Surrogate-model predictions for possibly hypothetical materials.

ML-r2SCAN+rVV10 predicts that a (120)-oriented surface of K₃Y₂ScS₆ in Pbcm, #57 (from the bulk band edges) has an ionization energy of 4.85 eV.
ML-r2SCAN and PBEsol+U predicts that NdCrO3 in P-62m has an optical dielectric constant of 5.94.
ML-r2SCAN+rVV10 gives monolayer WSi2N4 on Os(10-10) a work of adhesion W_adh for rigid separation of 0.55 J m⁻².
ML-r2SCAN predicts that Ba₂PbB₆O₁₂ in R3̄c, #167 has an effective mass of a hole (m*_h) of 2.34 m₀.
ML-r2SCANh predicts that CaAg₂F₄ in Cmmm, #65 has a total (electronic + ionic) dielectric constant of 6.7.
ML-r2SCAN+rVV10 with HSE06 band edges gives P63/mmc Ti(0001) on Pna21 MgGeN2(100) (remark: this method failed a lab check) a Schottky barrier Φ_n of 1.30 eV.
ML-r2SCAN+rVV10 with HSE06 band edges predicts that a P vacancy in ordered Cs₀.₅Rb₀.₅SnP in Pmc2₁, #26 (remark: further charges may be stable) has a (0/-1) acceptor level above the valence band of 0.84 eV.
ML-r2SCAN gives AcAgBiH in P3m1, #156 an effective mass of electrons of 0.142 m₀.
ML-r2SCAN gives Dy₃Ir₆Ge₅ in Immm, #71 a bulk modulus B of 182 GPa.
ML-r2SCAN gives a neutral O vacancy in Ni5Ta3O12 in R-3 (O-rich) a defect formation energy of 4.12 eV.
ML-r2SCAN+rVV10 with HSE06 band edges predicts that a vanadium atom occupying a Cu lattice site in Cu₂CdGeTe₂Se₂ in C2, #5 (in the growth regime where the defect forms most readily) (remark: further charges may be stable) has a formation energy with the Fermi level at midgap of 1.72 eV.
an ML model of a learned potential gives Mg₀.₄₈Al₀.₂₈Si₀.₂₄O₁.₃₈ glass a density ρ of 2.76 g/cm^3.
ML-r2SCAN gives a neutral Cr vacancy in CrPd3Si2 in P-62m (Cr-rich) a defect formation energy of 0.84 eV.
ML-r2SCAN predicts that the ZnO (0001̄)/ScB₁₂ interface has an interface energy of -1.78 J m⁻².
ML-HSE06+SOC gives the GaP₀.₂₅As₀.₇₅/Ga₀.₆₂₅Al₀.₃₇₅As heterojunction, strained to InP (110) (remark: this method failed a lab check) a barrier height for holes going from the first layer to the second layer of 0.15 eV.
ML-r2SCAN with HSE06's shift predicts that amorphous In12Se57S31 (remark: a learned potential made the glass; this method failed a lab check) has a predicted Tauc bandgap E_g of 1.45 eV.